At the ML-r2SCAN+rVV10 with HSE06 band edges level, 1L antimony telluride on a ruthenium (10-10) electrode (remark: this method failed a lab check) shows an E_c − E_F at the interface of -0.13 eV.

According to ML-HSE06 + spin-orbit coupling, the In0.375Al0.5Ga0.125N–AlxGa1−xN (x = 0.6875) heterointerface on a (0001) AlN substrate (remark: this method failed a lab check) has a conduction band offset (Al0.6875Ga0.3125N relative to In0.375Al0.5Ga0.125N) of 1.48 eV.

At the ML-DFT-r2SCAN level, a neutral O vacancy defect in CaLaFeO4 (I4mm) (in the oxygen-rich limit) shows a defect formation energy of 4.52 eV.

At the ML-DFT-r2SCAN level, amorphous Ga67Bi15Co11Ba7 oxide (remark: a learned potential made the glass) shows a static dielectric constant of 13.5.